Neural-network predictions for materials that may not exist

ML-r2SCAN run on Ag in P63/mmc, dilute Mn solute finished: enthalpy of solution from the pure element = 0.23 eV
ML-r2SCAN run on (101) GaISe surface in P2₁/c finished: surface energy γ = 0.10 J m⁻²
an ML model of a dielectric-dependent hybrid + spin-orbit coupling run on KNbₓSb₁₋ₓO₃ (x = 0.25)/LaScO₃ heterojunction, coherently strained to (001)-oriented Ba₀.₅Ca₀.₅Zr₀.₂₅Hf₀.₇₅O₃ (remark: this method failed a lab check) finished: band offset CBM(LaScO₃) − CBM(KNb₀.₂₅Sb₀.₇₅O₃) = 3.82 eV
ML-r²SCAN+rVV10 run on Ba5Nb3O12Br in P63/m finished: G = 25.1 GPa
ML-r²SCAN with hybrid band edges run on amorphous Zn0.7Sc0.3O1.15 on 4H-SiC (remark: a learned potential made the glass; this method failed a lab check) finished: conduction-edge offset (Zn₀.₇Sc₀.₃O₁.₁₅ relative to 4H-SiC) = -1.10 eV
ML-r2SCAN run on non-crystalline FeSrH (atomic ratio Fe:Sr:H = 69:17:14) (remark: a learned potential made the glass; the modulus is about 15% above a fully relaxed glass's) finished: Young's modulus = 63 GPa
ML-r2SCAN run on CsF₃MoO₂ in Imma (remark: without LO-TO splitting) finished: highest Γ-point phonon frequency = 999 cm⁻¹
ML-HSE06 run on P₄Ru in P1̄, P-site C (C_P) (remark: further charges may be stable) finished: transition level ε(0/1−) measured from the VBM = 0.45 eV
ML-r2SCAN run on CoTi electrode on a-HfSiO₄ (remark: a learned potential made the glass; this method failed a lab check) finished: effective work function = 3.98 eV
ML-r2SCAN run on NbTaW in C2/m finished: E_f = -0.05 eV atom⁻¹
ML-r2SCAN run on LuO₈RbSe₂ in P3̄ finished: estimated energy band gap = 4.83 eV
ML-r²SCAN+rVV10 run on amorphous Ge20Sb23Se57 (remark: a learned potential made the glass) finished: formation energy per atom (E_form) = -0.16 eV atom⁻¹
ML-r²SCAN+rVV10 run on Al₄AsSb₃ in Immm, 300 K finished: isotopically pure lattice thermal conductivity = 32.3 W/(m·K)
ML-RPBE run on Ca5Ir3Te12 in P-62m, (10-10) surface finished: hydrogen adsorption energy calculated with the RPBE functional = -0.27 eV
ML-r2SCAN run on GeHfMn in P4/nmm finished: E_f = -0.60 eV atom⁻¹
ML-HSEsol run on Ca5Sn2P6 in Pbam finished: total (electronic + ionic) dielectric constant = 17.2
ML-HSE06 run on CdGeS₄Sr in Ama2 finished: estimated energy band gap = 3.41 eV
ML-r2SCAN run on Au2Ga on Si(001), with segregated Se finished: interface energy per unit area = 0.36 J m⁻²
ML-r2SCAN run on BrGdMoO₄ in P1̄ (remark: without LO-TO splitting) finished: highest Γ-point phonon frequency = 965 cm⁻¹
ML-r2SCAN run on Ge₂Te₅ in R3̄m finished: bare plasma frequency ωpl = 7.26 eV
ML-r²SCAN+rVV10 run on amorphous Te50Si29Al11Ti10 oxide (remark: a learned potential made the glass) finished: dens. = 4.25 g/cm^3
ML-r2SCAN run on Br₅H₆Ra₄Sc in R3m, 300 K finished: isotopically pure lattice thermal conductivity = 1.55 W/(m·K)
ML-r²SCAN+rVV10 run on non-crystalline GeSbTe (atomic ratio Ge:Sb:Te = 59:34:7) (remark: a learned potential made the glass) finished: Young's modulus = 50.4 GPa
an ML model of a dielectric-dependent hybrid + spin-orbit coupling run on β-(InₓGa₁₋ₓ)₂O₃ (x = 0.25)/β-(AlₓGa₁₋ₓ)₂O₃ (x = 0.75) heterojunction, coherently strained to (2̄01)-oriented β-Ga₂O₃ (remark: this method failed a lab check) finished: band offset CBM(β-Al₁.₅Ga₀.₅O₃) − CBM(β-In₀.₅Ga₁.₅O₃) = 1.39 eV